Machine-learning estimates, not calculations

monoclinic HfO2, Hf-site vacancy adjacent to an In-on-Hf substitution by ML-DFT-HSE06 => association energy (> 0 is attractive) for neutral pair from neutral constituents 0.8 eV
Sc2O3 (space group Ia-3), Br migration by the interstitial mechanism, bixbyite, charge +1 by ML-DFT-r2SCAN => migration barrier 1.59 eV
θ-Al2O3, As interstitial migration, +1 charge state by surrogate DFT-r2SCAN => migration barrier 0.45 eV
wurtzite GaN, Sn-on-Ga substitution adjacent to a Li-on-Ga substitution by surrogate DFT-HSE06 => association energy (> 0 is attractive) for neutral pair from neutral constituents 3.23 eV
sinoite (Si2N2O), H at an interstitial site adjacent to a Zr-on-Si substitution by surrogate DFT-HSE06 (remark: shallow levels aren't counted) => (-1/-3) level relative to the valence band maximum 6.52 eV
WS2 (space group P63/mmc), Si migration by the interstitial mechanism, bulk 2H, charge +2 by ML-predicted DFT-r2SCAN => migration barrier 1.27 eV
GaAs (space group F-43m), Sc migration by the interstitial mechanism, zinc-blende, charge +3 by ML-predicted DFT-r2SCAN => migration barrier 1.48 eV
CaF2 (space group Fm-3m), B on Ca's site next to Ti on Ca's site by ML-estimated DFT-HSE06 => association energy (> 0 is attractive) for neutral pair from neutral constituents 1.31 eV
zinc-blende InP, vanadium interstitial migration, +3 charge state by estimated DFT-HSE06 => migration barrier 1.42 eV
β-Ga2O3 (space group C2/m), interstitial C next to interstitial Ni by estimated DFT-HSE06 => association energy (> 0 is attractive) for C(i)[+1] + Ni(i)[+2] ⇌ (C(i)-Ni(i))[+3] -0.63 eV
wurtzite ZnO (space group P63mc), Nb-on-Zn substitution adjacent to a N-on-O substitution by surrogate DFT-HSE06 => association energy (> 0 is attractive) for N(O)[-1] + Nb(Zn)[+3] ⇌ (N(O)-Nb(Zn))[+2] 2.29 eV
romarchite (SnO), Y-on-Sn substitution adjacent to a N-on-O substitution by ML-DFT-HSE06 => association energy (> 0 is attractive) for neutral pair from neutral constituents 0.94 eV
wurtzite AlN, Ni at an interstitial site adjacent to a Ca-on-Al substitution by ML-estimated DFT-HSE06 => association energy (> 0 is attractive) for neutral pair from neutral constituents 2.55 eV
rutile TiO2 (space group P42/mnm), Na on Ti's site next to interstitial O by ML-DFT-HSE06 => association energy (> 0 is attractive) for neutral pair from neutral constituents 1.37 eV
c-In2O3, vanadium at an interstitial site adjacent to a Zr-on-In substitution by ML-predicted DFT-HSE06 (remark: shallow levels aren't counted) => (+2/+1) level relative to the valence band maximum 2.59 eV
bixbyite Y2O3, Sn-on-Y substitution adjacent to a Mg-on-Y substitution by ML-estimated DFT-HSE06 (remark: shallow levels aren't counted) => (-2/-3) level relative to the valence band maximum 5.64 eV
zinc-blende ZnTe, vacancy-assisted diffusion of substitutional Ge on Zn sites, neutral by estimated DFT-HSE06 => migration barrier 1.75 eV
α-quartz SiO2, vanadium interstitial migration, +3 charge state by ML-DFT-r2SCAN => migration barrier 0.59 eV
m-ZrO2, Zr-site vacancy adjacent to an O-site vacancy by surrogate DFT-HSE06 => association energy (> 0 is attractive) for V(O)[+1] + V(Zr)[-4] ⇌ (V(O)-V(Zr))[-3] 1.76 eV
HfSiO4 (space group I41/amd), S-on-O substitution adjacent to an Ag-on-Si substitution by ML-estimated DFT-HSE06 (remark: shallow levels aren't counted) => (+2/+1) level relative to the valence band maximum 1.49 eV
4H-SiC, Ni-on-C substitution adjacent to a Cl-on-C substitution by ML-estimated DFT-HSE06 => association energy (> 0 is attractive) for neutral pair from neutral constituents 2.33 eV
rutile GeO2, H at an interstitial site adjacent to a Fe-on-Ge substitution by ML-predicted DFT-HSE06 (remark: shallow levels aren't counted) => (+2/+1) level relative to the valence band maximum 0.26 eV
3C-GaP, Re-on-Ga substitution adjacent to a Hf-on-Ga substitution by estimated DFT-HSE06 (remark: shallow levels aren't counted) => (+3/+2) level relative to the valence band maximum 0.05 eV
zinc-blende Si0.5Ge0.5 (space group F-43m), Li at an interstitial site adjacent to Co at an interstitial site, an ordered alloy by ML-predicted DFT-HSE06 => association energy (> 0 is attractive) for Co(i)[0] + Li(i)[+1] + e⁻ ⇌ (Co(i)-Li(i))[0] 0.25 eV
bulk 2H-WSe2, P interstitial migration, +3 charge state by surrogate DFT-HSE06 => migration barrier 1.4 eV
rhombohedral LaAlO3 (space group R-3c), Ta on La's site next to interstitial F by ML-DFT-HSE06 (remark: shallow levels aren't counted) => (+1/0) level's depth below the conduction band minimum 1.25 eV
zinc-blende AlAs, vacancy-assisted diffusion of substitutional P on As sites, +1 charge state by ML-DFT-HSE06 => migration barrier 2.53 eV
B1 MgO, La-on-Mg substitution adjacent to an As-on-O substitution by estimated DFT-HSE06 (remark: shallow levels aren't counted) => (+1/0) level relative to the valence band maximum 2.62 eV
zinc-blende ZnS (space group F-43m), K at an interstitial site adjacent to an In-on-Zn substitution by ML-predicted DFT-HSE06 => association energy (> 0 is attractive) for In(Zn)[+1] + K(i)[+1] ⇌ (In(Zn)-K(i))[+2] -0.31 eV
cuprite Cu2O, W interstitial migration, +6 charge state by ML-predicted DFT-r2SCAN => migration barrier 1.57 eV
Si (space group Fd-3m), vanadium migration by the vacancy mechanism, diamond-cubic, on Si's site, paired with a vacancy of Si, charge +2 by estimated DFT-HSE06 => migration barrier 1.9 eV
WC-type TaN, vacancy-assisted diffusion of substitutional Ca on N sites by ML-predicted DFT-r2SCAN => migration barrier 4.58 eV